Estimates, from a fitted model

For each compound: ML-estimated low-frequency dielectric constant; ML-estimated band-gap energy [electron volts]; ML-estimated formation energy [eV/atom]; ML-estimated melting point [K]; ML-estimated Debye characteristic temperature [kelvin]
Ge2N2S | 9, 3.1, -0.29, 1409, 442
NdHf6P7O31 | 9, 6.7, -3.22, 1851, 449
Co<sub>2</sub>H<sub>3</sub>ClO<sub>3</sub> | 6.7, 3.5, -1.18, 940, 365
Ca<sub>8</sub>Sb<sub>4</sub>H<sub>2</sub>O | 19, 1.3, -1.35, 1537, 293
O7SbTb2.85Bi0.15 | 20, 4.0, -3.17, 2156, 433
GeS<sub>0.96</sub>Te<sub>0.04</sub> | 23, 1.5, -0.34, 866, 263
Ru(CrO4)2 | 9, 0.9, -1.43, 792, 288
KMoO8OsTa | 20, 1.7, -2.11, 1413, 290
BaCsAs2GaO8 | 9, 4.6, -2.16, 1414, 291
AsO<sub>2</sub>F | 7.3, 4.8, -1.60, 566, 318
LiNbNiO<sub>4</sub> | 14, 3.0, -2.35, 1738, 524
Tb2Ti2Se2O5 | 29, 1.2, -3.11, 1888, 355
CePS<sub>4</sub> | 10, 2.7, -1.32, 1389, 271
AgSc(SO<sub>4</sub>)<sub>2</sub> | 9, 4.8, -1.96, 1089, 375
ErNbO6Sr2 | 28, 3.9, -3.42, 2673, 445
YSnTaO6 | 19, 4.2, -3.01, 2213, 477
SnH22Br6O10 | 6.2, 4.4, -0.97, 452, 241
SrCu<sub>3</sub>F<sub>8</sub> | 5.8, 4.0, -2.49, 1146, 343
Tb2GeCr2S8 | 14, 1.5, -1.38, 1490, 324
orthorhombic HfSnO<sub>4</sub> [Pbcn, No. 60] | 16, 4.8, -2.92, 2359, 490
NaSi2O3N4H9S | 5.3, 5.2, -1.04, 689, 410
monoclinic Eu<sub>2</sub>B<sub>1.98</sub>N<sub>0.02</sub>O<sub>5</sub> [P2<sub>1</sub>/c, No. 14] | 9, 2.7, -3.11, 1540, 385
KTa<sub>0.88</sub>Nb<sub>0.12</sub>O<sub>3</sub> | 460, 3.4, -2.92, 1977, 488
LuBr<sub>3</sub> | 6.7, 5.3, -2.12, 1227, 136